Compound  Method  Remark  Modulus of elasticity [GPa]
melt-quenched amorphous Si28Ba4.4B4.4O55.6N7.6  ML-r2SCAN+rVV10  a learned potential made the glass  64
amorphous Al93Fe7 oxynitride with 47% N  ML-r2SCAN+rVV10  a learned potential made the glass  194
amorphous Al62Ti20Si10La8 oxide  ML-r2SCAN+rVV10  a learned potential made the glass  128
a-Co-Mg-P-Lu (34 at.% Mg, 10 at.% P and 5 at.% Lu, balance Co)  ML-r²SCAN  a learned potential made the glass; the modulus is about 15% above a fully relaxed glass's  94
melt-quenched amorphous Nb-Se-As (37 at.% Se and 8 at.% As, balance Nb)  ML-r2SCAN+rVV10  a learned potential made the glass  89
amorphous Ba49Zr31Na20 oxide  ML-r2SCAN+rVV10  a learned potential made the glass  53
a-Fe-B-Ta (20 at.% B and 14 at.% Ta, balance Fe)  ML-r²SCAN  a learned potential made the glass; the modulus is about 15% above a fully relaxed glass's  177
a-Co-B-Ti (24 at.% B and 18 at.% Ti, balance Co)  ML-r²SCAN  a learned potential made the glass; the modulus is about 15% above a fully relaxed glass's  190
melt-quenched amorphous Te-Ta-Ge (30 at.% Ta and 13 at.% Ge, balance Te)  ML-r2SCAN+rVV10  a learned potential made the glass  36.7
amorphous Sb27Ge16Se48Te9  ML-r2SCAN+rVV10  a learned potential made the glass  20.0
melt-quenched amorphous boron aluminum phosphorus bismuth oxide (B0.66Al0.19P0.11Bi0.04O1.61)  ML-r2SCAN+rVV10  a learned potential made the glass  40.0
melt-quenched amorphous Hf38.2La1.6O22.9N37.3  ML-r2SCAN+rVV10  a learned potential made the glass  162
amorphous P63H27Zr10 at 1.976 g/cm³  ML-r2SCAN+rVV10  a learned potential made the glass  53
amorphous Si65Cu24Nb11  ML-r²SCAN  a learned potential made the glass; the modulus is about 15% above a fully relaxed glass's  115
amorphous Sn80In11B9 oxide  ML-r2SCAN+rVV10  a learned potential made the glass  122
amorphous Sc62B30Hf8  ML-r²SCAN  a learned potential made the glass; the modulus is about 15% above a fully relaxed glass's  80
melt-quenched amorphous Ti-C-H (35 at.% C and 20 at.% H, balance Ti, ρ = 1.954 g/cm³)  ML-r2SCAN+rVV10  a learned potential made the glass  161
melt-quenched amorphous hafnium silicon tantalum aluminum oxide (Hf0.36Si0.33Ta0.16Al0.15O2.005)  ML-r2SCAN+rVV10  a learned potential made the glass  98
melt-quenched amorphous Hf-Zn-O (cation ratio Hf:Zn = 80:20)  ML-r2SCAN+rVV10  a learned potential made the glass  141
amorphous Y51Ge49 oxide  ML-r2SCAN+rVV10  a learned potential made the glass  96
melt-quenched amorphous sodium tantalum oxide (Na0.66Ta0.34O1.18)  ML-r2SCAN+rVV10  a learned potential made the glass  51.9
a-Ni-P (32 at.% P, balance Ni, ρ = 2.282 g/cm³)  ML-r2SCAN+rVV10  a learned potential made the glass  137
melt-quenched amorphous Mg-Se-S-Zr (38 at.% Se, 9 at.% S and 8 at.% Zr, balance Mg)  ML-r2SCAN+rVV10  a learned potential made the glass  55
melt-quenched amorphous Te-S-As-Ta (23 at.% S, 8 at.% As and 8 at.% Ta, balance Te)  ML-r2SCAN+rVV10  a learned potential made the glass  20.5